These calculated values have been blurred a little, so none is exact.

The approximate HSE06 functional places the pairing energy (> 0 is attractive) for neutral pair from neutral constituents for P on In's site next to Si on In's site in zinc-blende InP (F-43m) at about 0.20 eV.
Approximate HSE06 pairing energy (> 0 is attractive) for neutral pair from neutral constituents for Si on In's site next to Sn on In's site in bixbyite In2O3 (Ia-3): -0.68 eV.
Density functional theory with approximate HSE06 puts the pairing energy (> 0 is attractive) for neutral pair from neutral constituents for Liᵢ-Zn_Ga in beta-gallium sesquioxide (C2/m, no. 12) at about 3.99 eV.
Turning to Si on Hf's site next to interstitial Cu in monoclinic HfO2 (P21/c), the approximate HSE06 pairing energy (> 0 is attractive) for neutral pair from neutral constituents amounts to 2.0 eV.
For Y_La-Si_La in hexagonal lanthanum sesquioxide, the approximate HSE06 pairing energy (> 0 is attractive) for neutral pair from neutral constituents is 0.03 eV.
Question: For Zn_Ga-Sn_Ga in GaAs (gallium monoarsenide), what is the pairing energy (> 0 is attractive) for neutral pair from neutral constituents in approximate HSE06? Answer: 1.9 eV.
Result for C on Al's site next to Y on Al's site in alpha-Al2O3 (R-3c), approximate HSE06 level, pairing energy (> 0 is attractive) for neutral pair from neutral constituents: about 1.1 eV.
In the case of Be on Ga's site next to Zr on Ga's site in β-Ga2O3 (C2/m), the pairing energy (> 0 is attractive) for neutral pair from neutral constituents from approximate HSE06 is about 3.55 eV.
Modelling Ga on Si's site next to Sn on Si's site in diamond cubic Si (Fd-3m) with approximate HSE06, one finds that the pairing energy (> 0 is attractive) for neutral pair from neutral constituents is 0.23 eV.
The table lists the approximate HSE06 pairing energy (> 0 is attractive) for neutral pair from neutral constituents for Li_Al-Li_Al in AlN (aluminium nitride) (remark: the host may rearrange around Li_Al–Li_Al(0); Li_Al–Li_Al can rearrange into a lower defect) as 0.68 eV.
For the pairing energy (> 0 is attractive) for neutral pair from neutral constituents of Cuᵢ-Mg_Hf in monoclinic hafnium(IV) oxide, approximate HSE06 yields 6.66 eV.
The approximate HSE06 number for the pairing energy (> 0 is attractive) for neutral pair from neutral constituents of S on P's site next to Si on In's site in zinc-blende InP (F-43m) is -1.07 eV.
For a system consisting of Li_Be-B_Be in wurtzite beryllium monoxide, the approximate HSE06 pairing energy (> 0 is attractive) for neutral pair from neutral constituents is 8.09 eV.
Approximate HSE06 pairing energy (> 0 is attractive) for neutral pair from neutral constituents for Y on Al's site next to a vacancy of N in wurtzite AlN (P63mc): 1.40 eV.
Question: For Ge_Ga-Ca_Ga in GaN (gallium mononitride), what is the pairing energy (> 0 is attractive) for neutral pair from neutral constituents in approximate HSE06? Answer: about 2.6 eV.
Within approximate HSE06, the pairing energy (> 0 is attractive) for neutral pair from neutral constituents for Bi on Si's site next to N on Si's site in diamond cubic Si (Fd-3m) comes to about 2.0 eV.
